{"formula": "triclinic Nd₃NbO₇ (neodymium niobium oxide)", "sg": "#2", "xc": "ML-HSE06", "electronic contribution to the dielectric constant": 4.3}